These calculated values have been blurred a little, so none is exact

Task: estimate the approximate hybrid DFT (HSE06) result for the N_P-V_P complex in cubic gallium(III) phosphide (remark: N_P–v_P can rearrange into a lower defect; v_P can rearrange into a lower defect).
Answer: Eb (neutral defects, > 0 is attractive) 0.31 eV